Estimated by a model fitted to DFT

## rhombohedral Bi(01-12) on an orthorhombic P2O5(100) substrate
estimated r2SCAN+rVV10 results
remark: this method failed a lab check: work of separation
work of interfacial separation: 0.16 J/m2

## orthorhombic SrHfO3(010) on a tetragonal Ba2ZrO4(001) substrate
estimated r2SCAN+rVV10 results
work of interfacial separation: 2.8 J/m2